Calculated results with some random noise added

According to approximate HSE06, a nearest-neighbor pair of substitutional Mg on the Hf sublattice and F at an O site in HfO2 in Pca21 (remark: the host may rearrange around F_O–Mg_Hf(+1); the host may rearrange around Mg_Hf(0)) has a defect-pair binding energy for F_O(+1) + Mg_Hf(0) → F_O–Mg_Hf(+1) of 0.78 eV.

According to approximate HSE06, a nearest-neighbor pair of W substituting for Hf and Sr replacing a Hf atom in HfZrO4 in Pc (an ordered alloy) has a binding energy (positive if they attract) (between neutral defects) of 5.22 eV.